{"compound": "Fe₄S₂Ag", "space_group": "Amm2", "method": "ML-r2SCAN meta-GGA", "CIE 1976 lightness": 74.6}
{"compound": "LaYMg₄", "space_group": "F-43m", "method": "ML-r2SCAN meta-GGA", "CIE 1976 lightness": 80.7}
{"compound": "Zn₆F₂Sn", "space_group": "Immm", "method": "ML-r2SCAN meta-GGA", "CIE 1976 lightness": 86.2}
{"compound": "Mo₆WAu", "space_group": "Pm-3", "method": "ML-r2SCAN meta-GGA", "CIE 1976 lightness": 83.8}
{"compound": "La₂CoGe", "space_group": "Amm2", "method": "ML-r2SCAN meta-GGA", "CIE 1976 lightness": 76.7}
{"compound": "AgEuSeTe", "space_group": "R3m", "method": "ML-r2SCAN meta-GGA", "CIE 1976 lightness": 45.1}
{"compound": "La₃GaSn₆", "space_group": "P-4c2", "method": "ML-r2SCAN meta-GGA", "CIE 1976 lightness": 79.3}
{"compound": "Nb4Y3Ge", "space_group": "P4/mmm", "method": "ML-r2SCAN meta-GGA", "CIE 1976 lightness": 78.7}
{"compound": "Lu₆SbS₅", "space_group": "C2/m", "method": "ML-r2SCAN+rVV10", "CIE 1976 lightness": 67.4}
{"compound": "Yb₆Cd₁₆Pt₇Au", "space_group": "Fm-3m", "method": "ML-r2SCAN meta-GGA", "CIE 1976 lightness": 83.4}
{"compound": "Ti₃Sn₉Sb₁₂O₈", "space_group": "Immm", "method": "ML-r2SCAN+rVV10", "CIE 1976 lightness": 78.0}
{"compound": "Si₄Ni₃Au₃", "space_group": "P31m", "method": "ML-r2SCAN meta-GGA", "CIE 1976 lightness": 78.2}
{"compound": "LaIr₂Al₅", "space_group": "Immm", "method": "ML-r2SCAN meta-GGA", "CIE 1976 lightness": 77.2}
{"compound": "TiCrPt₂", "space_group": "P4/mmm", "method": "ML-r2SCAN meta-GGA", "CIE 1976 lightness": 81.5}
{"compound": "ZrFeCo₂B₅", "space_group": "Amm2", "method": "ML-r2SCAN meta-GGA", "CIE 1976 lightness": 77.1}
{"compound": "Sc₆Mg₂CN", "space_group": "Fm-3m", "method": "ML-r2SCAN meta-GGA", "CIE 1976 lightness": 73.9}
{"compound": "BaAu₂GaSn", "space_group": "P4/nmm", "method": "ML-r2SCAN meta-GGA", "CIE 1976 lightness": 83.0}
{"compound": "Ca₂AlPt₉", "space_group": "P4/mmm", "method": "ML-r2SCAN meta-GGA", "CIE 1976 lightness": 82.0}
{"compound": "LaAg₂Zn₁₀", "space_group": "Fmmm", "method": "ML-r2SCAN meta-GGA", "CIE 1976 lightness": 87.1}
{"compound": "Sr₆La₁₁Sc₂In₁₅Au₉", "space_group": "P3", "method": "ML-r2SCAN meta-GGA", "CIE 1976 lightness": 79.4}
{"compound": "BaZr₃N₄", "space_group": "P6₃/mmc", "method": "ML-r2SCAN meta-GGA", "CIE 1976 lightness": 62.6}
{"compound": "Rb₂CaLaTe₄", "space_group": "P2/m", "method": "ML-r2SCAN+rVV10", "CIE 1976 lightness": 44.9}
{"compound": "HfPSe", "space_group": "Immm", "method": "ML-r2SCAN meta-GGA", "CIE 1976 lightness": 67.4}
{"compound": "ScIr₄AuGa₂", "space_group": "P4/mmm", "method": "ML-r2SCAN meta-GGA", "CIE 1976 lightness": 77.2}
{"compound": "Ca12Mg2CoCu5SiRu", "space_group": "Pmm2", "method": "ML-r2SCAN meta-GGA", "CIE 1976 lightness": 80.9}
{"compound": "BaSrNiZn", "space_group": "R3m", "method": "ML-r2SCAN+rVV10", "CIE 1976 lightness": 80.0}
{"compound": "La₄AsSe₂O", "space_group": "P2/m", "method": "ML-r2SCAN+rVV10", "CIE 1976 lightness": 46.6}
{"compound": "TaNi₄Be", "space_group": "I4/mmm", "method": "ML-r2SCAN meta-GGA", "CIE 1976 lightness": 79.7}
{"compound": "PbY₂Te₃", "space_group": "Immm", "method": "ML-r2SCAN+rVV10", "CIE 1976 lightness": 65.7}
{"compound": "Ni₂AlSn", "space_group": "P6₃/mmc", "method": "ML-r2SCAN meta-GGA", "CIE 1976 lightness": 75.6}
{"compound": "WGaB", "space_group": "Cmcm", "method": "ML-r2SCAN meta-GGA", "CIE 1976 lightness": 73.3}
{"compound": "Rh₂AsO₆", "space_group": "P4₂/mnm", "method": "ML-r2SCAN meta-GGA", "CIE 1976 lightness": 55.7}